formula	functional	remark	E_c(second layer) - E_c(first layer) [eV]
junction between Si0.0625Ge0.875Sn0.0625 and ZnSe, pseudomorphic on Ge(110)	ML-HSE06 + SOC	this method failed a lab check	0.1
junction between AlAsSb (Sb content 31.25%) and GaSb, pseudomorphic on InP(001)	ML-HSE06 + SOC	this method failed a lab check	0.2
junction between InGaAs (In content 31.25%) and HgMgS (Hg content 6.25%), pseudomorphic on InP(001)	ML-HSE06 + SOC	this method failed a lab check	0.8
junction between Cd0.25Mg0.75Se0.6875Te0.3125 and In0.3125Al0.125Ga0.5625As0.25Sb0.75, pseudomorphic on Hg0.25Mg0.75Se(001)	ML-HSE06 + SOC	this method failed a lab check	-0.2
junction between CdMgSe (Cd content 12.5%) and MgSTe (Te content 12.5%), pseudomorphic on InAs(110)	ML-HSE06 + SOC	this method failed a lab check	0.1
GaP0.5625Sb0.4375/AlAs on Si0.875Ge0.125(001)	ML-HSE06 + SOC	this method failed a lab check	-0.3
junction between In0.25Al0.3125Ga0.4375N and AlGaN (Al content 87.5%), pseudomorphic on Al0.625Ga0.375N(0001)	ML-HSE06 + SOC	this method failed a lab check	1.5
junction between AlGaAs (Al content 56.25%) and GaP, pseudomorphic on Ge(110)	ML-HSE06 + SOC	this method failed a lab check	-0.2
junction between SiSn (Sn content 6.25%) and SiGe (Ge content 9.375%), pseudomorphic on Si(001)	ML-HSE06 + SOC	this method failed a lab check	0.1
In0.5Al0.5P/MgS0.9375Se0.0625 on GaAs(001)	ML-HSE06 + SOC	this method failed a lab check	0.3
junction between In0.3125Al0.6875As0.3125Sb0.6875 and InAs, pseudomorphic on InAs(001)	ML-HSE06 + SOC	this method failed a lab check	-1.3
junction between GaSb and InGaAs (In content 12.5%), pseudomorphic on CdS(001)	ML-HSE06 + SOC	this method failed a lab check	-0.7
Al0.875Ga0.125As0.5Sb0.5/In0.5Al0.25Ga0.25As on InP(001)	ML-HSE06 + SOC	this method failed a lab check	-0.7
junction between Al0.375Ga0.625As0.8125P0.1875 and In0.125Al0.125Ga0.75As0.875Sb0.125, pseudomorphic on GaAs(001)	ML-HSE06 + SOC	this method failed a lab check	-0.3
junction between InGaAs (In content 25%) and In0.25Al0.125Ga0.625As, pseudomorphic on In0.375Al0.625As(001)	ML-HSE06 + SOC	this method failed a lab check	0.1
Zn0.75Mg0.25Se/Al0.4375Ga0.5625As0.9375Sb0.0625 on GaAs(001)	ML-HSE06 + SOC	this method failed a lab check	0.3